Neural-network predictions.

Ir3 P4 Rh1 S2 in P-4m2, #115 was studied in ML-DFT-r2SCAN, where its elastic constant (C11) equals 311 GPa.
Within ML-DFT-r2SCAN, Mg1 Y2 Zn6 in P6/mmm, #191 is found to have an elastic constant (C11) of 137 GPa.
Within ML-DFT-r2SCAN, ZrHf2N4 in Cmcm is found to have an elastic constant (C11) of 501 GPa.
ZrTi3Sb2As2 in P2/m was studied in ML-DFT-r2SCAN, where its elastic constant (C11) equals 172 GPa.
Within ML-r²SCAN+rVV10, As2 Ba12 H22 O2 Se2 in P2<sub>1</sub>2<sub>1</sub>2, #18 is found to have an elastic constant (C11) of 63 GPa.
Within ML-r²SCAN+rVV10, Cr4 Cu1 Mg1 Te8 in F-43m, #216 is found to have an elastic constant (C11) of 81 GPa.
Within ML-DFT-r2SCAN, Cu1 N10 P2 Sr2 Y12 in R-3, #148 is found to have an elastic constant (C11) of 230 GPa.
Ca1 Cu2 Sr2 in P4/mbm, #127 was studied in ML-DFT-r2SCAN, where its elastic constant (C11) equals 45 GPa.